Estimated by a model fitted to DFT

surrogate HSE06 run on ZnTe (space group F-43m), Mo on interstitial sites, q = +3, zinc-blende finished: energy barrier for diffusion (excluding formation) = 1.51 eV
estimated r2SCAN run on AlN (space group P63mc), -2 state of the Mn_Al–V_Al complex, wurtzite finished: migration energy = 2.63 eV